Q: What does ML-r²SCAN give for cubic Zn₂W₃O₈ [P2₁3, no. 198]?
A: The shear modulus is 58 GPa.

Q: What does ML-r²SCAN+rVV10 with HSE06 band edges give for the Au(001)/Sr-ended SrHfO₃(010) interface?
A: The electron barrier is 3.40 eV.

Task: estimate the ML-r²SCAN result for rhombohedral Hf₃Si₂N₆ [R3̄m, no. 166].
Answer: phonon-limited resistivity at 300 K 40.1 μΩ cm

Q: What does ML-HSE06 give for the (010) surface plane of orthorhombic La₃InO₆ [Cmc2₁, no. 36] (from the bulk band edges)?
A: The ionization energy is 6.76 eV.

Task: estimate the ML-r²SCAN+rVV10 result for Pbam Ca2SnO4(010) on I-42d AgAlTe2(101), fit 2 (remark: this method failed a lab check).
Answer: work of separation 1.30 J/m²

Task: estimate the ML-r²SCAN result for trigonal BaCaGa₄Si₄ [P3̄m1, no. 164].
Answer: bulk modulus 61 GPa

Q: What does ML-HSE06 give for Zn3Ca4O7 [R-3m]?
A: The formation energy is -2.31 eV/atom.

Task: estimate the ML-HSE06 + SOC result for the junction between In₀.₃₇₅Al₀.₅₆₂₅Ga₀.₀₆₂₅P and GaAs on GaAs(001) (remark: this method failed a lab check).
Answer: hole barrier from the first layer into the second -0.77 eV